Surrogate-model predictions

Calculations on F-43m GaP(100) on Cmcm Gd3NbO7(010) with surrogate r2SCAN+rVV10 yield a work of separation of 0.96 J/m2.
Calculations on the interface between Ga (010) and olivine-type BeAl2O4 (101) with surrogate r2SCAN+rVV10 (remark: this method failed a lab check: a work of adhesion's change between two substrates) yield a work of separation of 0.89 J/m2.
With surrogate r2SCAN+rVV10, we obtain for Ca3SiO (100) on a PdS (110) substrate a work of separation of 2.31 J/m2.
Calculations on P4/mmm FeNi(101) on I-42d CuInS2(101) with surrogate r2SCAN+rVV10 (remark: this method failed a lab check: work of separation) yield a work of separation of 1.98 J/m2.
With surrogate r2SCAN+rVV10, we obtain for Pm-3m MgAu(111) on F-43m ZnSe(110) (remark: this method failed a lab check: work of separation) a work of separation of 0.82 J/m2.
With surrogate r2SCAN+rVV10, we obtain for P42/mnm MgH2(110) on Fm-3m K2PdCl6(100) a work of separation of 0.2 J/m2.
Calculations on P6222 TaGe2(0001) on P6/mmm TaB2(10-11) with surrogate r2SCAN+rVV10 yield a work of separation of 3.06 J/m2.
Calculations on LaSn3 (111) on a HfSi (001) substrate with surrogate r2SCAN+rVV10 yield a work of separation of 1.82 J/m2.
With surrogate r2SCAN+rVV10, we obtain for Al (110) on a trigonal SiO2 (01-11) substrate (remark: this method failed a lab check: work of separation) a work of separation of 1.24 J/m2.
With surrogate r2SCAN+rVV10, we obtain for YbSi2 (10-11) on a CuInS2 (110) substrate (remark: this method failed a lab check: work of separation) a work of separation of 1.35 J/m2.
With surrogate r2SCAN+rVV10, we obtain for Ta2B (001) on a NbIr (101) substrate a work of separation of 5.03 J/m2.
With surrogate r2SCAN+rVV10, we obtain for Pd13Te3 (100) on a Ta2Si (211) substrate a work of separation of 3.94 J/m2.
With surrogate r2SCAN+rVV10, we obtain for the interface between Ir (111) and α-MoB-type MoB (112) (remark: this method has passed no lab check, and failed one on pairs that react) a work of separation of 4.97 J/m2.
Calculations on cubic ZnS (100) on a Si3Ge (112) [diamond structure (110)] substrate with surrogate r2SCAN+rVV10 yield a work of separation of 1.68 J/m2.
With surrogate r2SCAN+rVV10, we obtain for CdAs2 (100) on a BaTe3 (100) substrate a work of separation of 0.76 J/m2.
With surrogate r2SCAN+rVV10, we obtain for CuGaSe2 (101) on a wurtzite CuI (11-20) substrate a work of separation of 0.35 J/m2.
Calculations on Cmcm NiB(111) on I41/amd YSi2(001) with surrogate r2SCAN+rVV10 yield a work of separation of 2.23 J/m2.
Calculations on NbAs2 (10-1) on a TaAs (001) substrate with surrogate r2SCAN+rVV10 yield a work of separation of 3.14 J/m2.
With surrogate r2SCAN+rVV10, we obtain for P4/mmm PdHg(110) on Pm-3m NdZn(100) a work of separation of 2.52 J/m2.
Calculations on WN (0001) on a MoN (11-20) substrate with surrogate r2SCAN+rVV10 yield a work of separation of 5.05 J/m2.
With surrogate r2SCAN+rVV10, we obtain for P63/mcm Zr5Si3(10-10) on P4/mmm FePt(001) a work of separation of 4.87 J/m2.
Calculations on α-W (110) on a ZnSe (110) substrate with surrogate r2SCAN+rVV10 (remark: this method failed a lab check: work of separation) yield a work of separation of 2.14 J/m2.
With surrogate r2SCAN+rVV10, we obtain for P4mm PbTiO3(100) on R-3m KDyS2(10-14) a work of separation of 1.59 J/m2.
Calculations on ε-GaSe (0001) on a Li2Se (111) substrate with surrogate r2SCAN+rVV10 yield a work of separation of 0.23 J/m2.